Surrogate-model predictions

When an As$_{Hf}$-Co$_{i}$ pair in monoclinic HfO$_{2}$ is calculated with estimated hybrid DFT (HSE06) (remark: shallow levels aren't counted), the double acceptor level (−/2−) below E$_{c}$ is 1.22 eV.